Calculated results with some random noise added

theta-Al<sub>2</sub>O<sub>3</sub> (No. 12), O monovacancy next to substitutional F on the O site
functional: approximate HSE
pair binding energy for (F<sub>O</sub>-V<sub>O</sub>)<sup>×</sup> formed from F<sub>O</sub><sup>×</sup> + V<sub>O</sub><sup>×</sup> (energy released on pairing): 1.13 eV